compound	symmetry	case	theory	remark	result
La₇Mg₃AlNi₈Rh₆	Cm	-	ML-r2SCAN meta-GGA	-	predicted electronic band gap 0.00 eV
monazite NdPO₄(010)/orthorhombic Sr₂Ta₂O₇(010) heterointerface	-	-	ML-r2SCAN+rVV10 with HSE06 band edges	4f levels left out	valence band lineup (film measured from the substrate) -0.14 eV
crystalline Nb₃TiN₄/HfSiO₄ interface	-	-	ML-r2SCAN meta-GGA	a learned potential made the glass; this method failed a lab check	effective workfunction Φ_eff 4.04 eV
ordered Hg₀.₅Zn₀.₅S	P4̄m2	neutral V_{Hg} center, Hg-rich	ML-r2SCAN+rVV10	-	E_form 2.30 eV
AlSnTe₂	I4/mcm	-	ML-HSE06 hybrid DFT	-	predicted electronic band gap 0.00 eV
Tm₂Mg₄Zn₄CrHg₂S₁₄	P4̄2₁m	-	ML-r2SCANh	-	low-frequency dielectric constant 10.8
a-(B₂O₃)₀.₃₀₅(MgO)₀.₄₇₃(La₂O₃)₀.₂₂₁	-	-	ML-r2SCAN+rVV10	a learned potential made the glass	E_form -3.11 eV atom⁻¹
MnNiHg	I4mm	-	ML-r2SCAN meta-GGA	-	predicted electronic band gap 0.00 eV
AlS	Pnnm	(110) surface	ML-r2SCAN meta-GGA	-	IP 6.04 eV
ZnSiIr₃Pt₃	P2	-	ML-r2SCAN meta-GGA	-	compression modulus 269 GPa
ScPtZnAl	F4̄3m	-	ML-r2SCAN meta-GGA	-	shear modulus μ 35.7 GPa
CaHgSeTe(0001) surface	P3m1	-	ML-r2SCAN+rVV10	-	γ_surf 0.23 J m⁻²
CaPt₃B(0001) surface	P6̄m2	-	ML-DFT (PBEsol)	-	γ_surf 1.54 J m⁻²
PtZnSn	Pnma	-	ML-r2SCAN meta-GGA	-	plasma frequency ωp 6.03 eV
Rb₂Ca₂Ge₂O₇	P3̄1m	-	ML-r2SCAN meta-GGA	-	hole effective mass 4.6 mₑ
Sc3Au2In3	P-62m	-	ML-r2SCAN meta-GGA	-	plasma frequency ωp 4.03 eV